{"formula": "AgZn2FeSe2S2", "sg": "C2/m", "xc": "ML-r2SCAN and r2SCAN+rVV10", "refractive index": 2.91}
{"formula": "NaCl(100) on a ScPdSb(110) substrate", "xc": "ML-r2SCAN+rVV10 with HSE06 band edges", "conduction offset (film less substrate) [eV]": 0.94}
{"formula": "triclinic Mn₃SnB₃MoO₁₃", "sg": "P-1, no. 2", "xc": "ML-r²SCAN", "longitudinal sound speed [km/s]": 7.06}
{"formula": "tetragonal In₉Pb₂Bi", "sg": "P4/mmm, no. 123", "xc": "ML-r²SCAN", "density [g/cm³]": 8.25}
{"formula": "monoclinic BaIn₂P₂", "sg": "P2₁/c, no. 14", "case": "interstitial P (Pᵢ)", "xc": "ML-r2SCAN+rVV10 with HSE06 band edges", "remark": "further charges may be stable", "transition level below conduction band (0/-1) [eV]": 0.90}
{"formula": "cubic Sc₆Ni₁₆As₇", "sg": "Fm-3m, no. 225", "xc": "ML-r²SCAN", "interband ε2 (1 eV)": 33.7}
{"formula": "hexagonal InS", "sg": "P-6m2, no. 187", "xc": "ML-r2SCAN+rVV10 and r2SCAN", "size of hydrostatic d [pC/N]": 0.63}
{"formula": "orthorhombic EuMgPb", "sg": "Pnma, no. 62", "xc": "ML-r²SCAN", "interband ε2 (1 eV)": 14.5}
{"formula": "rhombohedral Y₄Sc₆Al₁₅Co₅", "sg": "R-3m, no. 166", "xc": "ML-r²SCAN", "hydrostatic bulk modulus [GPa]": 98}
{"formula": "Li2YbYPb2", "sg": "P-6m2", "xc": "ML-r²SCAN", "absorption of a small sphere in water (700 to 1350 nm) [μm²/μm³]": 4.37}
{"formula": "orthorhombic CuSb", "sg": "Cmcm, no. 63", "xc": "ML-r²SCAN", "interband ε2 (1.5 eV)": 17.7}
{"formula": "LaZrSbO6", "sg": "P321", "xc": "ML-r²SCAN", "hole mass (in the ab plane) [m_e]": 9.8}